Approximate values: calculated results with some random noise added.

Method: approximate HSE06; property: barrier to migration in the [0 0 1] direction; structure: He migration by the interstitial mechanism in Si2N2O (Cmc21, orthorhombic, charge 0); value: 0.62 eV.
Q: What is the approximate HSE06 energy for Al-site substitution in the AlN interior with respect to the main interfacial site for a substitutional Si impurity (Al or Ga site) at the AlN/GaN(0001) interface (2.85×10¹⁴ per cm²)? A: about 0.42 eV.
Result for C on O's site next to interstitial Ga in β-Ga2O3 (C2/m), approximate HSE06 level, Eb (positive means attraction) for neutral defects: about 3.57 eV.
For reference, the approximate r2SCAN change in the band offsets of In0.5Al0.5P relative to In0.5Ga0.5P for B replacing Al, Ga or In at the interface of In0.5Al0.5P grown on (001) In0.5Ga0.5P (0.78×10¹⁴ per cm²) is about 0.0 eV.
Next is a crystalline MoZr gate on a-ZrO2, with 7 interfacial O atoms per nm² (remark: a learned potential made the glass; doubtful), where approximate r2SCAN with HSE06 band edges puts the Schottky barrier Φp at 4.50 eV.
The entry for Al in place of Ge or Si at the interface of Si0.5Ge0.5 on Si(111) (1.95×10¹⁴ per cm²) (remark: the alloy is an ordered stand-in) records the approximate HSE06 segregation energy from bulk Si0.5Ge0.5 as about 0.05 eV.
For the energy of the highest saddle point for an impurity jump for V_Si-mediated As_Si diffusion in SiC (silicon carbide) (P6_3mc, 4H, -2 charge state, unpaired electrons: 1), the approximate HSE06 value is about 2.29 eV.
According to approximate r2SCAN (Ansatz, relaxing), the segregation energy normalised per defect for a Σ5(310) boundary in Cu with co-segregated S (interstitial position 1) and O (open substitutional position) equals about -0.93 eV.
In the case of V_As-mediated Se_As diffusion in GaAs (gallium arsenide) (F-43m, zinc-blende, +2 charge state) (remark: The guest and the vacancy have formal charges of one sign, so they may repel, and be kept together only by the definition), the energy of the highest saddle point for an impurity jump from approximate HSE06 is 1.59 eV.
The metastable transition level ε(6-/7-) measured down from the CBM obtained with approximate HSE06 for a zirconium-site vacancy next to a tungsten dopant on a hafnium site (V_Zr–W_Hf) in HfZrO4 (HZO) (Pc, an ordered alloy) (remark: some electrons of W_Hf–v_Zr(-7) may be the host's own; W_Hf–v_Zr(-7) may not be converged; a level of W_Hf–v_Zr may be missing) is -0.04 eV.
The approximate r2SCAN partition energy in Si0.75Ge0.25 relative to Si for Te in place of Ge or Si at the interface of Si0.75Ge0.25 on Si(110) (1.19×10¹⁴ per cm²) (remark: the alloy is an ordered stand-in) is about -0.2 eV.
Question: For TaTe2(20-1) on a Si2N2O(100) substrate (remark: this method failed a lab check: a barrier's change between two metals on one substrate), what is the Schottky barrier Φp in approximate r2SCAN+rVV10 with HSE06 band edges? Answer: about 3.80 eV.
